Estimates for ideal, clean interfaces

ML-estimated r2SCAN+rVV10 predicts that Pmn21 Ag3PS4(100) on I-42m Ag2BaGeS4(001) has a work of separation of 0.66 J/m².
ML-estimated r2SCAN+rVV10 gives Im-3m W(100) on P63/mmc Nb2GaC(10-10) a work of separation of 3.13 J/m².
ML-estimated r2SCAN+rVV10 gives Pm-3m HoHg(100) on P4/nmm WO3(001) (remark: this method failed a lab check: work of separation) a work of separation of 3.9 J/m².
ML-estimated r2SCAN+rVV10 predicts that Pnma PdSi(101) deposited on P-3m1 Ge2As2Te5(0001) (remark: this method failed a lab check: work of separation) has a work of separation of 1.02 J/m².